Output of a DFT surrogate (not simulated directly):

Formula  Space group  Case  Functional  Remark  Result
Ge0.17Sb0.05Se0.32S0.46 glass  -  -  an ML model of a learned potential  -  density ρ 3.2 g/cm³
Fe2Au5As3  #4  -  ML-r2SCAN+rVV10  -  formation energy per atom 0.0 eV/atom
Cs6Ce2Er6S21  R3m  -  ML-HSE06  -  electronic part of the relative permittivity (ε_el) 4.8
Y3Au4Zn7  C2/m  -  ML-r²SCAN  -  formation energy per atom -0.6 eV/atom
Ca4La3YTe4Cl2O11  Pmm2  -  ML-r2SCAN+rVV10  -  formation energy per atom -2.9 eV/atom
MgMo2O4  Cm  -  ML-r2SCAN+U and HSE06  -  static dielectric constant ε_0 10
hexagonal Cd(0001) on top of tetragonal Ti3Ge(110)  -  -  ML-r2SCAN+rVV10  this method failed a lab check  work of separation 2.0 J/m^2
In0.375Al0.625As/Al0.8125Ga0.1875As0.375Sb0.625 heterojunction, coherently strained to (001)-oriented InP  -  -  ML-HSE06 with spin–orbit coupling  this method failed a lab check  CBM of the second layer relative to the first layer 0.3 eV
LiNaSiF6  #163  -  ML-r²SCAN  -  estimated electronic band gap 7.7 eV
orthorhombic YF3(010)/cubic Ag2O(110) stack  -  -  ML-r2SCAN+rVV10 with HSE06 band edges  -  VBM of the film relative to the substrate -5.0 eV
Hf3O  Cmmm  (001) surface  ML-r²SCAN  -  vacuum work function 3.9 eV
Mo(110) deposited on Li2CO3(001)  -  -  ML-r2SCAN+rVV10  this method failed a lab check  work of separation 0.5 J/m^2
LiCuFe2O4  #12  -  ML-r2SCAN+U  -  bulk modulus B_0 137 GPa
fcc Rh(100) on monoclinic Ag2ZnSiO4(010)  -  -  ML-r2SCAN+rVV10 with HSE06 band edges  this method failed a lab check  electron barrier height 0.4 eV
Ba2MnNbS6  #166  -  ML-r2SCAN+rVV10  -  bulk modulus B_0 59 GPa
monolayer arsenene on NiSi2(111)  -  -  ML-r2SCAN+rVV10 with HSE06 band edges  this method failed a lab check  electron barrier height 0.8 eV
HfSnC6  #81  -  ML-GGA-PBEsol  -  formation energy per atom 0.2 eV/atom
CeGa2Ge  #62  -  ML-r²SCAN  -  unscreened plasma frequency 2.3 eV
Cd-doped Al at 400 K  -  -  ML-r²SCAN  -  free energy change per solute atom on segregation from the bulk to grain boundaries -0.4 eV
Bi3InSe6  #11  -  ML-DD-r2SCANH with spin-orbit coupling  -  estimated electronic band gap 0.9 eV
CaLaMnMo2O7  #15  -  ML-r2SCAN+U  without LO-TO splitting  maximum zone-center phonon frequency (no LO-TO splitting) 707 cm⁻¹
Ta2In5N2  P6/mmm  -  ML-r²SCAN  -  bulk modulus B_0 88 GPa
FrKSn3Ge3As6  #55  iron on the germanium site (Fe_Ge)  ML-HSE06  further charges may be stable  (+1/0) charge transition level above the VBM 0.0 eV
rhombohedral Bi(0001) on top of 4H-CdBr2(0001) [4H polytype]  -  -  ML-r2SCAN+rVV10  this method failed a lab check  work of separation 0.2 J/m^2
butter of antimony (SbCl3)  #62  (101) surface  ML-r2SCAN+rVV10  -  IP 7.7 eV
anti-ThCr2Si2-type Gd2BiO2(101) on top of trigonal TiSe2(0001)  -  -  ML-r2SCAN+rVV10  this method failed a lab check  work of separation 1.0 J/m^2
Sc2Ir3Bi  #123  -  ML-r²SCAN  -  formation energy per atom -0.6 eV/atom
K2Sn2Te3  I213  -  ML-r²SCAN  -  formation energy per atom -0.7 eV/atom
CsRbWO2F4  Ama2  F migration by the interstitial mechanism, charge: -1, path: the easiest  ML-r2SCAN on a learned potential's paths  -  activation energy for migration 0.3 eV
rhombohedral BaNiF6(11-20)/tetragonal CuInSe2(101) stack  -  -  ML-r2SCAN+rVV10 with HSE06 band edges  -  VBM of the film relative to the substrate -3.1 eV
BaRhTl4  #65  vacancy-mediated barium self-diffusion, path: the easiest  ML-r2SCAN on a learned potential's paths  -  activation energy for migration 1.5 eV
Ir(001) deposited on 4H-structured SiC(11−20)  -  -  ML-r2SCAN+rVV10  this method failed a lab check  work of separation 4.2 J/m^2